Machine-learning estimates, not calculations

zinc-blende InP, Ga_P-Na_In complex; ML-estimated HSE06; binding energy for Ga_P(+1) + Na_In(-1) → Ga_P–Na_In(0): 1.63 eV
HfZrO4 (Pc), migration of interstitial chromium, ordered ferroelectric, charge +6; ML-r2SCAN; migration barrier: 2.35 eV